Machine-learning estimates, not calculations

CdTe [F-43m], I migration by the interstitial mechanism, zinc-blende, charge +1 / ML-r2SCAN / hopping barrier for long-range diffusion: 0.69 eV
cubic BAs [F-43m], nearest-neighbour configuration of the Sn_B substitutional defect and Cu at an interstitial site / estimated HSE06 / Fermi-level-dependent binding energy at mid-gap: -0.37 eV
zinc-blende AlAs [F-43m], C on As's site next to interstitial vanadium (V, which isn't a vacancy) / surrogate HSE06 / binding energy (positive = bound) for (C_As-vanadiumᵢ) (q = 0) formed from C_As (q = -1) + vanadiumᵢ (q = +1): 0.69 eV
LaAlO3, -1 state of B_int, rhombohedral / ML-predicted r2SCAN / migration barrier: 1.85 eV
monoclinic ZrO2 [P21/c], Sn on Zr's site next to interstitial vanadium (V, which isn't a vacancy) / ML-HSE06 / pairing energy (Sn_Zr^{0} + vanadium_i^{+2} ⇌ (Sn_Zr–vanadium_i)^{+2}, positive = bound): 0.27 eV
HfO2 [Pca21], nearest-neighbor pair of interstitial Ni and substitutional Y on the Hf sublattice / estimated HSE06 / equilibrium binding energy at the conduction band's bottom: 0.06 eV
diamond cubic Si [Fd-3m], C_Si-Be_i complex / ML-HSE06 / energy released by the reaction C_Si(0) + Be_i(0) → C_Si–Be_i(0): 0.54 eV
zinc-blende GaAs [F-43m], substitutional Zr on the Ga site next to the Cr interstitial / ML-predicted HSE06 (remark: shallow levels aren't counted) / location of ε(+2/+1) above the valence band edge: 0.59 eV
bixbyite In2O3, Ba_In-N_O pair / surrogate HSE06 / neutral binding energy: 1.43 eV
zircon, ZrSiO4, -2 state of S on O moving with a neighbouring V_O / ML-estimated r2SCAN / migration enthalpy: 4.27 eV
h-BN [P63/mmc], complex of a C_B substitution and a Hf_B substitution / ML-estimated HSE06 (remark: shallow levels aren't counted) / thermodynamic charge transition level (-1/-2) from the valence band: 5.24 eV
HfZrO4 [Pc], cadmium at a hafnium site next to a Lu_Zr substitution, an ordered alloy / surrogate HSE06 (remark: shallow levels aren't counted) / transition level for +1/0 relative to the VBM: 0.53 eV